Properties predicted by machine learning for real and hypothetical materials:

We ran ML-r2SCAN on CsMo2O10RhSi (space group #164) and found that its static dielectric constant is 8.
We ran ML-r2SCAN on As2CaO8Pt (space group #12) and found that its static dielectric constant is 10.
We ran ML-r2SCAN on GeS3Sn (space group #11) and found that its static dielectric constant is 21.
We ran ML-r2SCAN on CuF8H2Rb (space group #12) and found that its static dielectric constant is 5.8.
We ran ML-r2SCAN on Al7O44Te16Tl (space group #1) and found that its static dielectric constant is 17.
We ran ML-r2SCAN on CsI3O13V2 (space group #46) and found that its static dielectric constant is 17.
When C14H14CdO8 (space group #2) is calculated with ML-HSE06, the static dielectric constant is 4.7.
When O12Rh2Sc3Sr2Zn (space group #148) is calculated with ML-r2SCAN, the static dielectric constant is 31.
When Dy3CuSnSe7 (space group P63) is calculated with ML-r2SCAN, the static dielectric constant is 17.
We ran ML-r²SCAN+U on Al2Mg2O30OsRa10Ta2W3 (space group #71) and found that its static dielectric constant is 30.
We ran ML-r2SCAN on strontium bromate (Sr(BrO3)2) (space group #9) and found that its static dielectric constant is 7.
We ran ML-r²SCAN+rVV10 and HSE06 on C2H12Sr6N2O6P2U2 (space group P-1) and found that its static dielectric constant is 11.
We ran ML-r2SCAN on Na3LaN2 (space group P21/c) and found that its static dielectric constant is 16.
When Na9Li3TaAs3O16 (space group Pmc21) is calculated with ML-r2SCAN, the static dielectric constant is 8.
We ran ML-r²SCAN, with HSE06's ε∞ on actinium gallium oxide (Ac3GaO6) (space group #36) and found that its static dielectric constant is 16.
We ran ML-r2SCAN on Na2Sc3Si4O14 (space group P-1) and found that its static dielectric constant is 11.
We ran ML-r2SCAN on Rb2Zn3Cu4Si3Te3O9 (space group P312) and found that its static dielectric constant is 8.
We ran ML-r2SCAN on BaSi2O5 (space group Cmce) and found that its static dielectric constant is 11.
We ran ML-r²SCANh on calcium indium telluride (CaIn2Te4) (space group #227) and found that its static dielectric constant is 13.
We ran ML-r2SCAN on Ge3MgS4 (space group #217) and found that its static dielectric constant is 29.
When ReTeSe (space group F-43m) is calculated with ML-r2SCAN, the static dielectric constant is 16.
When BaTa2O6 (space group P42/mnm) is calculated with ML-HSE06, the static dielectric constant is 47.
When AsSe3Y3 (space group #186) is calculated with ML-r²SCAN and r²SCAN+rVV10, the static dielectric constant is 18.
We ran ML-r²SCAN and r²SCAN+rVV10 on strontium calcium chloride (Sr4CaCl10) (space group #87) and found that its static dielectric constant is 7.